Surrogate-model predictions

{"compound": "ruthenium (10-10) on CaNb₂O₄ (010)", "method": "ML-predicted r2SCAN+rVV10", "remark": "this method failed a lab check: work of separation", "work per unit area to separate the interface into two free surfaces [J m-2]": 1.58}
{"compound": "potassium niobate (100) on copper tantalum selenide (100)", "method": "ML-predicted r2SCAN+rVV10", "work per unit area to separate the interface into two free surfaces [J m-2]": 0.61}
{"compound": "ZrPtGe (100) on platinum digermanide (110)", "method": "ML-predicted r2SCAN+rVV10", "work per unit area to separate the interface into two free surfaces [J m-2]": 3.27}
{"compound": "scandium monoselenide (100) on barium zirconate (100)", "method": "ML-predicted r2SCAN+rVV10", "remark": "this method failed a lab check: work of separation", "work per unit area to separate the interface into two free surfaces [J m-2]": 0.67}
{"compound": "titanium carbide (100) on lutetium titanate (100)", "method": "ML-predicted r2SCAN+rVV10", "remark": "this method failed a lab check: work of separation", "work per unit area to separate the interface into two free surfaces [J m-2]": 0.99}
{"compound": "zinc fluoride (100) on boron phosphide (110)", "method": "ML-predicted r2SCAN+rVV10", "work per unit area to separate the interface into two free surfaces [J m-2]": 2.64}
{"compound": "dihafnium silicide (001) on copper germanium selenide (010)", "method": "ML-predicted r2SCAN+rVV10", "remark": "this method failed a lab check: work of separation", "work per unit area to separate the interface into two free surfaces [J m-2]": 3.22}
{"compound": "copper dialuminide (110) on YCu₅ (11-21)", "method": "ML-predicted r2SCAN+rVV10", "work per unit area to separate the interface into two free surfaces [J m-2]": 2.85}
{"compound": "Pd₃S (001) on neodymium oxysulfide (0001)", "method": "ML-predicted r2SCAN+rVV10", "remark": "this method failed a lab check: work of separation", "work per unit area to separate the interface into two free surfaces [J m-2]": 1.21}
{"compound": "BaNbO₃ (110) on Ca₃PN (110)", "method": "ML-predicted r2SCAN+rVV10", "remark": "this method failed a lab check: work of separation", "work per unit area to separate the interface into two free surfaces [J m-2]": 0.71}
{"compound": "LaMg₃ (110) on titanium aluminide (001)", "method": "ML-predicted r2SCAN+rVV10", "work per unit area to separate the interface into two free surfaces [J m-2]": 2.68}
{"compound": "terbium monotelluride (100) on ruthenium diantimonide (010)", "method": "ML-predicted r2SCAN+rVV10", "remark": "this method failed a lab check: work of separation", "work per unit area to separate the interface into two free surfaces [J m-2]": 1.21}
{"compound": "ScPd₃ (111) on barium magnesium niobate (0001)", "method": "ML-predicted r2SCAN+rVV10", "remark": "this method failed a lab check: work of separation", "work per unit area to separate the interface into two free surfaces [J m-2]": 1.86}
{"compound": "TaRu (111) on ZrNi₃ (10-10)", "method": "ML-predicted r2SCAN+rVV10", "work per unit area to separate the interface into two free surfaces [J m-2]": 4.63}
{"compound": "thulium oxyiodide (001) on erbium oxyselenide (0001)", "method": "ML-predicted r2SCAN+rVV10", "work per unit area to separate the interface into two free surfaces [J m-2]": 0.29}
{"compound": "Mg₄Nb₂O₉ (0001) on BaMg₂P₂ (0001)", "method": "ML-predicted r2SCAN+rVV10", "work per unit area to separate the interface into two free surfaces [J m-2]": 1.19}